Estimated by a model fitted to DFT

Within surrogate r2SCAN+rVV10, Fm-3m Co2FeSi(111) on Pm-3m LaSn3(111) is found to have an ideal work of separation of 3.03 J m⁻².

Within surrogate r2SCAN+rVV10, an orthorhombic BiVO4 (010)/AlF3 (01-12) junction is found to have an ideal work of separation of 1.22 J m⁻².

Within surrogate r2SCAN+rVV10, a Nb3Pt (110)/LiZnP (110) junction (remark: this method failed a lab check: work of separation) is found to have an ideal work of separation of 2.6 J m⁻².

Within surrogate r2SCAN+rVV10, a Sr2PdO3 (101)/trigonal La2O3 (0001) junction is found to have an ideal work of separation of 1.08 J m⁻².

Pm-3m RuAl(110) on I4/m Nb4N5(100) was studied in surrogate r2SCAN+rVV10, where its ideal work of separation equals 2.95 J m⁻².

a TaO2 (110)/TiRu (100) junction was studied in surrogate r2SCAN+rVV10, where its ideal work of separation equals 3.05 J m⁻².

Within surrogate r2SCAN+rVV10, Pa-3 PdAs2(110) on Pm-3m YbHg(110) is found to have an ideal work of separation of 2.29 J m⁻².

a V (110)/Ta (100) junction was studied in surrogate r2SCAN+rVV10, where its ideal work of separation equals 4.52 J m⁻².

Within surrogate r2SCAN+rVV10, a Ru (0001)/NbAu2 (10-10) junction is found to have an ideal work of separation of 5.4 J m⁻².

P-62m Pd2Ge(10-10) on P-6m2 MoP(0001) was studied in surrogate r2SCAN+rVV10, where its ideal work of separation equals 4.03 J m⁻².

Within surrogate r2SCAN+rVV10, Mo (110) on Si3N4 (10−10) (β-silicon nitride structure) (remark: this method failed its lab check) is found to have an ideal work of separation of 3.28 J m⁻².

Within surrogate r2SCAN+rVV10, a BaNb7O9 (001)/MgAu (100) junction is found to have an ideal work of separation of 1.35 J m⁻².

Within surrogate r2SCAN+rVV10, Pm-3m CsAu(110) on I4/mcm SrS2(112) is found to have an ideal work of separation of 0.77 J m⁻².

Within surrogate r2SCAN+rVV10, a Sr2ZnN2 (001)/Ba3TiS5 (001) junction is found to have an ideal work of separation of 0.56 J m⁻².

Within surrogate r2SCAN+rVV10, a Na2S (110)/AgInS2 (110) junction is found to have an ideal work of separation of 0.75 J m⁻².

Within surrogate r2SCAN+rVV10, Ca (111) on HfSi (210) (FeB structure) (remark: this method has passed no lab check, and failed one on pairs that react) is found to have an ideal work of separation of 1.86 J m⁻².

Within surrogate r2SCAN+rVV10, Ni (111) on ZnF2 (110) (rutile structure) (remark: this method failed a lab check: a work of adhesion's change between two substrates) is found to have an ideal work of separation of 0.83 J m⁻².

Within surrogate r2SCAN+rVV10, a Ga (111)/ScNi2 (110) junction is found to have an ideal work of separation of 3.58 J m⁻².

an YCu5 (0001)/Na3As (10-10) junction was studied in surrogate r2SCAN+rVV10 (remark: this method failed a lab check: work of separation), where its ideal work of separation equals 1.29 J m⁻².

an YH2 (110)/Li3Sb (110) junction was studied in surrogate r2SCAN+rVV10 (remark: this method failed a lab check: work of separation), where its ideal work of separation equals 1.07 J m⁻².

a NbAs (101)/ZrSi (111) junction was studied in surrogate r2SCAN+rVV10, where its ideal work of separation equals 2.44 J m⁻².

Within surrogate r2SCAN+rVV10, a fcc Co (110)/Ga2AsP (112) [zincblende (110)] junction (remark: this method failed a lab check: work of separation) is found to have an ideal work of separation of 2.38 J m⁻².

Fd-3m NdPt2(111) on Pm-3m TiIr3(111) was studied in surrogate r2SCAN+rVV10, where its ideal work of separation equals 4.05 J m⁻².

Within surrogate r2SCAN+rVV10, Ta (110) on Sr-terminated SrZrO3 (010) (orthorhombic perovskite structure) (remark: this method failed a lab check: a work of adhesion's change between two substrates) is found to have an ideal work of separation of 1.41 J m⁻².